Estimates from a network trained on simulations for known or invented materials.

crystal  symmetry  case  functional  VBM depth below vacuum [eV]
Sn2GeO5(010) surface  C2/c  -  ML-r2SCAN  6.09
Pa4Au2O11(10-1) surface  C2/c  -  ML-r²SCAN+U  6.02
Li3OBr(10-10) surface  P6_3/mmc  -  ML-r2SCAN  5.41
GaBa2SbO6(100) surface  Fm-3m  -  ML-r2SCAN  4.21
In2PdSe4(100) surface  C2/c  -  ML-r2SCAN  5.58
TlYC2O6(31-1) surface  C2/c  -  ML-r2SCAN  6.52
ZrNAt  Pmmn  (121) surface  ML-r²SCAN+rVV10  5.37
KSiS  Fm-3  (111) surface  ML-r²SCAN+rVV10  3.20
Be2ScO5B(100) surface  Imma  -  ML-r2SCAN  6.51
MgH2(100) surface  Pbcn  -  ML-r²SCAN+rVV10  6.23
Cu5Si3Ge2Te5As5(110) surface  P-1  -  ML-r²SCAN+rVV10  4.98
Ge3Rh2O9(0001) surface  P6_3/m  -  ML-r2SCAN  5.90